Estimated by a model fitted to DFT

baddeleyite (zirconia), substitutional Te impurity at the O site neighboring interstitial H (Te(O)–H(i))
functional: ML-estimated hybrid DFT (HSE06)
remark: shallow levels aren't counted
ε(+/3+) − E_v: 1.75 eV

cubic diamond (carbon), substitutional Sn impurity neighboring a substitutional Te impurity (SnC–TeC)
functional: surrogate hybrid DFT (HSE06)
remark: shallow levels aren't counted
ε(0/+) − E_v: 2.98 eV

monoclinic gallium oxide, substitutional S impurity at the O site neighboring interstitial Cu (S(O)–Cu(i))
functional: ML-predicted hybrid DFT (HSE06)
remark: shallow levels aren't counted
ε(4+/6+) − E_v: 0.72 eV

wurtzite zinc oxide (space group P63mc), substitutional N impurity at the O site neighboring interstitial Mn (N(O)–Mn(i))
functional: estimated hybrid DFT (HSE06)
remark: shallow levels aren't counted
ε(2+/3+) − E_v: 0.68 eV

hexagonal lanthanum oxide, O vacancy defect neighboring interstitial Ni (Vac(O)–Ni(i))
functional: ML-hybrid DFT (HSE06)
remark: shallow levels aren't counted
ε(2+/3+) − E_v: 2.35 eV

HZO (HfZrO4) (space group Pc), substitutional Ga impurity at the Zr site neighboring a substitutional Sc impurity at the Hf site (GaZr–ScHf), atomically ordered alloy
functional: ML-predicted hybrid DFT (HSE06)
remark: shallow levels aren't counted
ε(0/+) − E_v: 0.58 eV

wurtzite beryllium oxide (space group P63mc), substitutional C impurity at the O site neighboring a substitutional Te impurity at the O site (CO–TeO)
functional: estimated hybrid DFT (HSE06)
remark: shallow levels aren't counted
ε(0/+) − E_v: 3.22 eV

MgO (space group Fm-3m), Li on Mg's site next to interstitial Be
functional: ML-hybrid DFT (HSE06)
remark: shallow levels aren't counted
ε(-/+) − E_v: 6.05 eV

wurtzite aluminum nitride, substitutional Fe impurity at the Al site neighboring a substitutional Sn impurity at the Al site (FeAl–SnAl)
functional: estimated hybrid DFT (HSE06)
remark: shallow levels aren't counted
ε(2-/0) − E_v: 4.9 eV

rutile titanium dioxide (space group P42/mnm), substitutional Si impurity at the O site neighboring interstitial H (Si(O)–H(i))
functional: surrogate hybrid DFT (HSE06)
remark: shallow levels aren't counted
ε(+/3+) − E_v: 2.47 eV

h-boron nitride (space group P63/mmc), substitutional Fe impurity at the B site neighboring a substitutional W impurity at the B site (FeB–WB)
functional: surrogate hybrid DFT (HSE06)
remark: shallow levels aren't counted
ε(2-/-) − E_v: 5.35 eV

diamond cubic silicon, substitutional Se impurity neighboring interstitial vanadium
functional: estimated hybrid DFT (HSE06)
remark: shallow levels aren't counted
ε(0/+) − E_v: 0.97 eV

wurtzite GaN (space group P63mc), S on N's site next to interstitial F
functional: surrogate hybrid DFT (HSE06)
remark: shallow levels aren't counted
ε(0/2+) − E_v: 0.26 eV

β-silicon carbide, substitutional N impurity at the C site neighboring a substitutional Zn impurity at the Si site (NC–ZnSi)
functional: ML-predicted hybrid DFT (HSE06)
remark: shallow levels aren't counted
ε(-/0) − E_v: 0.55 eV

InGaZnO4 (indium gallium zinc oxide) (space group P2/m), potassium-on-zinc substitution complexed with a gallium vacancy defect, ordered alloy
functional: ML-hybrid DFT (HSE06)
remark: shallow levels aren't counted
ε(4-/3-) − E_v: 2.31 eV

hafnium oxide (HfO2) (space group Pca21), substitutional Lu impurity at the Hf site neighboring interstitial O (Lu(Hf)–O(i))
functional: surrogate hybrid DFT (HSE06)
remark: shallow levels aren't counted
ε(3-/-) − E_v: 2.47 eV

beta-Si3N4 (space group P63/m), Li on Si's site next to Y on Si's site
functional: ML-predicted hybrid DFT (HSE06)
remark: shallow levels aren't counted
ε(3-/2-) − E_v: 2.77 eV

sinoite (disilicon dinitride oxide), substitutional Cl impurity at the O site neighboring interstitial Li (Cl(O)–Li(i))
functional: estimated hybrid DFT (HSE06)
remark: shallow levels aren't counted
ε(2-/0) − E_v: 5.98 eV

sapphire (alumina), substitutional Fe impurity at the Al site neighboring interstitial Cl (Fe(Al)–Cl(i))
functional: estimated hybrid DFT (HSE06)
remark: shallow levels aren't counted
ε(0/+) − E_v: 2.85 eV

rutile SnO2 (space group P42/mnm), Cl on O's site next to Re on Sn's site
functional: ML-estimated hybrid DFT (HSE06)
remark: shallow levels aren't counted
ε(3+/4+) − E_v: 1.32 eV

cubic indium oxide, substitutional F impurity at the O site neighboring an O-on-In antisite (FO–OIn)
functional: ML-hybrid DFT (HSE06)
remark: shallow levels aren't counted
ε(0/+) − E_v: 1.74 eV

zincblende gallium arsenide (space group F-43m), substitutional B impurity at the Ga site neighboring a substitutional Na impurity at the Ga site (BGa–NaGa)
functional: ML-hybrid DFT (HSE06)
remark: shallow levels aren't counted
ε(-/0) − E_v: 0.13 eV

alpha-quartz silica (space group P3221), substitutional Br impurity at the O site neighboring interstitial Cu (Br(O)–Cu(i))
functional: surrogate hybrid DFT (HSE06)
remark: shallow levels aren't counted
ε(0/2+) − E_v: 4.03 eV

zincblende indium phosphide (space group F-43m), substitutional As impurity at the In site neighboring interstitial Mn (As(In)–Mn(i))
functional: ML-estimated hybrid DFT (HSE06)
remark: shallow levels aren't counted
ε(0/+) − E_v: 1.15 eV